crystal & space group & method & bulk modulus [GPa] \\
\hline
Ba$_{4}$Mg & I4/mmm & ML-DFT-r2SCAN & 9.8 \\
Nb$_{3}$Mo$_{2}$ & I4/mmm & ML-DFT-r2SCAN & 214 \\
Ba$_{4}$MnO$_{3}$ & P2$_{1}$/m & ML-DFT-r2SCAN & 34.5 \\
ScTlBiSe$_{4}$ & F$\bar{4}$3m & ML-r2SCAN+rVV10 & 43.6 \\
In$_{2}$SbP & P$\bar{4}$m2 & ML-DFT-r2SCAN & 54 \\
Hf8C4N3 & C2/m & ML-r2SCAN+rVV10 & 241 \\
LaYCo$_{2}$Sn$_{2}$C & Cm & ML-DFT-r2SCAN & 89 \\
NbB$_{4}$ & P4/mbm & ML-DFT-r2SCAN & 265 \\